Task: estimate the ML-r2SCAN+rVV10 result for a-Si$_{0.76}$B$_{0.24}$O$_{0.497}$N$_{0.922}$ (remark: a learned potential made the glass).
Answer: Young's modulus 174 GPa

Q: What does ML-r2SCAN+rVV10 give for a-As$_{28}$Sb$_{16}$Se$_{56}$ (remark: a learned potential made the glass)?
A: The Young's modulus is 16.7 GPa.

Task: estimate the ML-r2SCAN result for amorphous Co88Y12 (remark: a learned potential made the glass; the modulus is about 15% above a fully relaxed glass's).
Answer: Young's modulus 120 GPa

Task: estimate the ML-r2SCAN+rVV10 result for amorphous SiYBON (15.9 at.% Si, 15.4 at.% Y, 10.4 at.% B, 33.8 at.% O and 24.5 at.% N) (remark: a learned potential made the glass).
Answer: Young's modulus 110 GPa